Machine-learning estimates, not calculations

orthorhombic perovskite-structured LaScO₃(010) with an Y(0001) overlayer
functional: surrogate r2SCAN+rVV10
remark: this method failed a lab check: a work of adhesion's change between two substrates
interfacial cleavage energy: 2.3 J m⁻²

Pa-3 CuS2(110) on P-4m2 AlInAs2(112) [zincblende (110)]
functional: surrogate r2SCAN+rVV10
remark: this method failed a lab check: work of separation
work of separation (WoS): 1.1 J m⁻²

PdCoO₂(0001) on top of Gd₂BiO₂(101)
functional: surrogate r2SCAN+rVV10
work of separation (WoS): 3.8 J m⁻²

ScGe(111) on top of cubic C(110)
functional: surrogate r2SCAN+rVV10
remark: this method failed a lab check: work of separation
work of separation (WoS): 2.9 J m⁻²

Ca₂PI(0001) on top of Te(101̄0)
functional: surrogate r2SCAN+rVV10
work of separation (WoS): 0.2 J m⁻²

Ti(101̄0) on top of Ti₂GaN(0001)
functional: surrogate r2SCAN+rVV10
work of separation (WoS): 4.5 J m⁻²

Pm-3m Cu3Au(110) on Ia-3 Tm2O3(110)
functional: surrogate r2SCAN+rVV10
remark: this method failed a lab check: work of separation
work of separation (WoS): 1.8 J m⁻²

Gd₂BiO₂(001) on top of Pd₄Se(100)
functional: surrogate r2SCAN+rVV10
work of separation (WoS): 3.5 J m⁻²

ZrN(100) on top of Nb₅N₆(101̄0)
functional: surrogate r2SCAN+rVV10
work of separation (WoS): 2.7 J m⁻²

PtSb(101̄0) on top of LaS(100)
functional: surrogate r2SCAN+rVV10
work of separation (WoS): 1.5 J m⁻²

Pmmn CuTe(001) on C2/c LaNbO4(110)
functional: surrogate r2SCAN+rVV10
remark: this method failed a lab check: work of separation
work of separation (WoS): 0.4 J m⁻²

Pt₂Si₃(0001) on top of Ta₂Se₃(101̄)
functional: surrogate r2SCAN+rVV10
work of separation (WoS): 0.9 J m⁻²

R-3m PtCoO2(01-12) on P42/mnm ZnF2(100)
functional: surrogate r2SCAN+rVV10
remark: this method failed a lab check: work of separation
work of separation (WoS): 0.9 J m⁻²

CrB(010) on top of Ag₂SiS₃(001)
functional: surrogate r2SCAN+rVV10
remark: this method failed a lab check: work of separation
work of separation (WoS): 2.1 J m⁻²

Cmcm Fe3Al2Si4(010) on I4/mcm TiSb2(110)
functional: surrogate r2SCAN+rVV10
work of separation (WoS): 2.3 J m⁻²

Bi₃Se₄(0001) on top of V₃Si(111)
functional: surrogate r2SCAN+rVV10
work of separation (WoS): 3.2 J m⁻²

Os(0001) on W5Si3(101) (W5Si3 structure)
functional: surrogate r2SCAN+rVV10
remark: this method has passed no lab check, and failed one on pairs that react
interfacial cleavage energy: 5.4 J m⁻²

ZrSi(010) on top of Fe₃Al(100)
functional: surrogate r2SCAN+rVV10
work of separation (WoS): 3.6 J m⁻²

MnSb(101̄0) on top of ZnAl₂O₄(110)
functional: surrogate r2SCAN+rVV10
remark: this method failed a lab check: work of separation
work of separation (WoS): 1.2 J m⁻²

FeSi-structured RhSi(001) with a Rh(111) overlayer
functional: surrogate r2SCAN+rVV10
remark: this method has passed no lab check, and failed one on pairs that react
interfacial cleavage energy: 3.9 J m⁻²

Bi(0001) on top of TaMoN(001)
functional: surrogate r2SCAN+rVV10
work of separation (WoS): 0.8 J m⁻²

P42/n Zr3Si(110) on Im-3m Cs(110)
functional: surrogate r2SCAN+rVV10
work of separation (WoS): 0.8 J m⁻²

Ge(110) on top of TiPtGe(100)
functional: surrogate r2SCAN+rVV10
work of separation (WoS): 2.3 J m⁻²

Pm-3m YZn(100) on I4mm BaSrTi2O6(110) [perovskite (100)]
functional: surrogate r2SCAN+rVV10
remark: this method failed a lab check: work of separation
work of separation (WoS): 2.5 J m⁻²